Properties predicted by machine learning for real and hypothetical materials.

Calculations on a neutral Mo vacancy in AlInMo2W4 (space group P2) (Mo-rich) with ML-r²SCAN yield an E_form of 2.44 eV.
With ML-r²SCAN, we obtain for a neutral oxygen monovacancy in Zr5Ca2O12 (space group P-1, #2) (at the O-rich extreme) an E_form of 6.46 eV.
Calculations on a neutral titanium monovacancy in Al3CuTi4 (space group Pmma, #51) (at the Ti-rich extreme) with ML-r²SCAN yield an E_form of 1.73 eV.
Calculations on a neutral selenium monovacancy in Y7Te2Se6 (space group I4/mmm, #139) (at the Se-rich extreme) with ML-r²SCAN yield an E_form of 4.47 eV.
With ML-r²SCAN, we obtain for a neutral potassium monovacancy in IrLa6Sr3KO16 (space group P-1, #2) (at the K-rich extreme) an E_form of 3.32 eV.
Calculations on a neutral niobium monovacancy in Nb2O5 (space group C2/c, #15) (at the Nb-rich extreme) with ML-r²SCAN yield an E_form of 13.79 eV.
Calculations on a neutral In vacancy in In5Sb3Te3 (space group Pmm2) (In-rich) with ML-r²SCAN yield an E_form of 1.80 eV.
Calculations on a neutral fluorine monovacancy in CrCs2F6 (space group Fm-3m, #225) (at the F-rich extreme) with ML-r2SCAN+U yield an E_form of 3.06 eV.
With ML-r²SCAN, we obtain for a neutral carbon monovacancy in Fe5Ti12C4O9 (space group P-31m, #162) (at the C-rich extreme) an E_form of 1.38 eV.
Calculations on a neutral oxygen monovacancy in In2Cr5O12 (space group C2/c, #15) (at the O-rich extreme) with ML-r²SCAN yield an E_form of 3.06 eV.
With ML-r²SCAN, we obtain for a neutral copper monovacancy in MoTc6Cu21CoBe7 (space group Pm-3m, #221) (at the Cu-rich extreme) an E_form of 0.87 eV.
Calculations on a neutral germanium monovacancy in GeAs2 (space group Pbam, #55) (at the Ge-rich extreme) with ML-r²SCAN yield an E_form of 1.67 eV.
Calculations on a neutral sulfur monovacancy in Ge2Se3S (space group P2, #3) (at the S-rich extreme) with ML-r²SCAN yield an E_form of 1.52 eV.
With ML-r2SCAN+rVV10, we obtain for a neutral sulfur monovacancy in ZrSc2SrS6 (space group C2/m, #12) (at the S-rich extreme) an E_form of 4.35 eV.
With ML-r²SCAN, we obtain for a neutral Sb vacancy in Pr3SbO7 (space group P-1) (Sb-rich) an E_form of 10.64 eV.
With ML-r²SCAN, we obtain for a neutral Se vacancy in Y5Fe2Se2 (space group Cmcm) (Se-rich) an E_form of 4.58 eV.
With ML-r2SCAN+rVV10, we obtain for a neutral magnesium monovacancy in PtNiZnMgS4 (space group P1, #1) (at the Mg-rich extreme) an E_form of 3.98 eV.
Calculations on a neutral lead monovacancy in PbS (space group Fm-3m, #225) (at the Pb-rich extreme) with ML-r2SCAN+rVV10 yield an E_form of 1.99 eV.
Calculations on a neutral Fe vacancy in Ni2FeSi (space group Fm-3m) (Fe-rich) with ML-r²SCAN yield an E_form of 0.24 eV.
With ML-r²SCAN, we obtain for a neutral Zn vacancy in CaCd2Zn3 (space group Cmmm) (Zn-rich) an E_form of 0.51 eV.
Calculations on a neutral tantalum monovacancy in TaBiO4 (space group P2/c, #13) (at the Ta-rich extreme) with ML-r²SCAN yield an E_form of 14.74 eV.
With ML-r²SCAN, we obtain for a neutral niobium monovacancy in Os2W12Nb2Ta2Ir (space group C2/m, #12) (at the Nb-rich extreme) an E_form of 3.81 eV.
Calculations on a neutral holmium monovacancy in Ir10Sn7Zn2Ho6 (space group I-4m2, #119) (at the Ho-rich extreme) with ML-r²SCAN yield an E_form of 4.32 eV.
Calculations on a neutral nickel monovacancy in Ni2SrSb2 (space group I4/mmm, #139) (at the Ni-rich extreme) with ML-r²SCAN yield an E_form of 0.13 eV.